the AlCr7O12 (0001) surface [#148] was studied in ML-r²SCAN+U, where its E_vac − E_VBM equals 5.18 eV.